Machine-learning estimates, not calculations

crystal & method & remark & result \\
\hline
P6/mmm HfB$_{2}$(10-11)/Pnma YF$_{3}$(010) & surrogate r2SCAN+rVV10 & this method failed a lab check: work of separation & interface separation energy 0.96 J m-2 \\
P6$_{3}$/mmc Nb$_{2}$GaC(0001)/P6$_{3}$/mmc PtSb(10-10) & surrogate r2SCAN+rVV10 & - & interface separation energy 3.27 J m-2 \\
Fm-3m ErSb(100)/P6$_{3}$/mmc MoTe$_{2}$(0001) & surrogate r2SCAN+rVV10 & this method failed a lab check: work of separation & interface separation energy 0.45 J m-2 \\
P-3m1 SiTe2(0001) on Fm-3m Li2O(111) & surrogate r2SCAN+rVV10 & this method failed a lab check: work of separation & interface separation energy 0.28 J m-2 \\
Fm-3m Co$_{2}$FeSi(111)/P-3m1 TiS$_{2}$(0001) & surrogate r2SCAN+rVV10 & this method failed a lab check: work of separation & interface separation energy 2.84 J m-2 \\
P6/mmm ZrB2(0001) on Fm-3m InTe(111) & surrogate r2SCAN+rVV10 & - & interface separation energy 2.7 J m-2 \\
Al(001) deposited on CdF$_{2}$(110) & surrogate r2SCAN+rVV10 & this method failed a lab check: a work of adhesion's change between two substrates & work of interfacial separation per unit area 1.25 J m-2 \\
P6$_{3}$/mmc Ta$_{2}$GaC(0001)/Fm-3m LaMg$_{3}$(111) & surrogate r2SCAN+rVV10 & - & interface separation energy 3.21 J m-2 \\